Output of a DFT surrogate for real and hypothetical materials.

Q: What does ML-RPBE give for the (001) surface of Mg4RhAg3 in P4/mmm?
A: The energy of hydrogen adsorption with the revised Perdew–Burke–Ernzerhof (RPBE) functional is 0.0 eV.

Task: estimate the ML model of the study of adsorption in HSE06+D4 (starting from r²SCAN's structures) result for the (010) surface of Ba3Tc in Pnma.
Answer: HSE06-D4 adsorption energy of COOH -2.4 eV

Task: estimate the ML-BEEF-vdW, on RPBE's structures result for the (0001) surface of CoO (cobalt monoxide) in R-3m, no. 166.
Answer: ΔE_OOH* (BEEF-vdW) 3.4 eV

Task: estimate the ML model of the study of adsorption in HSE06+D4 (starting from r²SCAN's structures) result for the (110) surface of GeSi2 in I4/mmm.
Answer: HSE06+D4 adsorption energy of chlorine -1.2 eV

Q: What does ML-RPBE give for the (010) surface of YRhAl2 in Cmcm?
A: The energy of nitrogen adsorption with the revised Perdew–Burke–Ernzerhof (RPBE) functional is -1.3 eV.

Q: What does an ML model of the study of adsorption in HSE06 (starting from r²SCAN's structures) give for the (111) surface of Gd2S3 (gadolinium(III) sulfide) in Ia-3, no. 206?
A: The HSE06 adsorption energy of OH is 0.6 eV.

Q: What does an ML model of the study of adsorption in HSE06+D4 (starting from r²SCAN's structures) give for the (10-10) surface of Pb3Sc5Ge in P63/mcm, no. 193?
A: The HSE06+D4 adsorption energy of sulfur is -3.3 eV.

Task: estimate the ML-r²SCAN result for the (10-10) surface of GaRa3N3 in P63/m, no. 176.
Answer: r²SCAN ΔE_ads(H) -0.8 eV

Task: estimate the ML-RPBE result for the (001) surface of Ni8Mg in I4/mmm, no. 139.
Answer: energy of oxygen adsorption with the revised Perdew–Burke–Ernzerhof (RPBE) functional -0.2 eV

Q: What does an ML model of the study of adsorption in HSE06+D4 (starting from r²SCAN's structures) give for the (101) surface of UScLi2S4 in P2/m, no. 10?
A: The HSE06+D4 adsorption energy of sulfur is -0.9 eV.

Task: estimate the ML model of the study of adsorption in HSE06+D4 (starting from r²SCAN's structures) result for the (10-1) surface of Zn3Ru2La4 in C2/m, no. 12.
Answer: HSE06+D4 adsorption energy of hydrogen -0.9 eV

Task: estimate the ML-r²SCAN result for the (100) surface of Mo2Cr2Te5 in C2/m, no. 12.
Answer: r²SCAN ΔE_ads(O) 0.7 eV

Task: estimate the ML-RPBE result for the (100) surface of Zn2Rh2Ca in P4/mbm, no. 127.
Answer: energy of hydrogen adsorption with the revised Perdew–Burke–Ernzerhof (RPBE) functional -0.5 eV

Task: estimate the ML model of the study of adsorption in HSE06 (starting from r²SCAN's structures) result for the (001) surface of CuS (cupric sulfide) in Cmcm, no. 63.
Answer: E_ads(F) from HSE06 0.7 eV

Task: estimate the ML-r²SCAN result for the (110) surface of Ni2Sm2Sb in Immm, no. 71.
Answer: r²SCAN ΔE_ads(H) -0.9 eV

Q: What does an ML model of the study of adsorption in HSE06 (starting from r²SCAN's structures) give for the (10-11) surface of Fe3N in P6322?
A: The HSE06 adsorption energy of OH is -0.7 eV.

Task: estimate the ML-r²SCAN result for the (310) surface of Cu2Ac in I-43d, no. 220.
Answer: r²SCAN ΔE_ads(H) -0.7 eV

Q: What does ML-RPBE give for the (312) surface of Ga2CrMg in Cmcm, no. 63?
A: The DFT-RPBE CO adsorption energy is -0.9 eV.

Q: What does ML-BEEF-vdW, on RPBE's structures give for the (001) surface of Ga3H4C2N3O4 in P-1, no. 2?
A: The E_ads(S) from BEEF-vdW is 1.0 eV.

Task: estimate the ML-RPBE result for the (100) surface of ZnRuIrSn in P42/mmc.
Answer: energy of oxygen adsorption with the revised Perdew–Burke–Ernzerhof (RPBE) functional 0.6 eV

Task: estimate the ML model of the study of adsorption in HSE06+D4 (starting from r²SCAN+rVV10's structures) result for the (001) surface of Ta5Ge in P21/m, no. 11.
Answer: HSE06+D4 adsorption energy of oxygen -2.5 eV

Q: What does ML-RPBE give for the (001) surface of Ru2Sr3S7 in I4/mmm, no. 139?
A: The energy of sulfur adsorption with the revised Perdew–Burke–Ernzerhof (RPBE) functional is 0.4 eV.

Task: estimate the ML model of the study of adsorption in HSE06 (starting from r²SCAN+rVV10's structures) result for the (11-1) surface of Dy14MgZrSe6S18 in C2.
Answer: E_ads(O) from HSE06 0.7 eV

Q: What does ML-RPBE give for the (100) surface of CaP (calcium monophosphide) in Fm-3m, no. 225?
A: The energy of hydrogen adsorption with the revised Perdew–Burke–Ernzerhof (RPBE) functional is -0.2 eV.

Q: What does ML-RPBE give for the (0001) surface of Ti2AlNi2 in P-3m1, no. 164?
A: The energy of sulfur adsorption with the revised Perdew–Burke–Ernzerhof (RPBE) functional is -2.5 eV.

Task: estimate the ML-RPBE result for the (102) surface of SnMgAg2Se4 in P-42m, no. 111.
Answer: energy of nitrogen adsorption with the revised Perdew–Burke–Ernzerhof (RPBE) functional 2.0 eV

Q: What does an ML model of the study of adsorption in HSE06+D4 (starting from r²SCAN+rVV10's structures) give for the (21-30) surface of MoZr7B16 in P6/mmm, no. 191?
A: The HSE06+D4 adsorption energy of sulfur is -3.0 eV.

Q: What does ML-RPBE give for the (111) surface of MgPd5As in P4/mmm?
A: The energy of oxygen adsorption with the revised Perdew–Burke–Ernzerhof (RPBE) functional is 1.0 eV.

Task: estimate the ML-RPBE result for the (110) surface of In8MnNi15Mg8 in F-43m, no. 216.
Answer: energy of nitrogen adsorption with the revised Perdew–Burke–Ernzerhof (RPBE) functional -0.6 eV

Q: What does ML-r²SCAN give for the (210) surface of UHfSb in Pnma, no. 62?
A: The r²SCAN ΔE_ads(F) is -2.7 eV.

Q: What does ML-RPBE give for the (01-13) surface of Sb8Te in P-3m1, no. 164?
A: The energy of hydrogen adsorption with the revised Perdew–Burke–Ernzerhof (RPBE) functional is 0.3 eV.

Q: What does ML-BEEF-vdW, on RPBE's structures give for the (11-20) surface of Ca2PIr7Pt15 in P3m1?
A: The E_ads(H) from BEEF-vdW is -0.6 eV.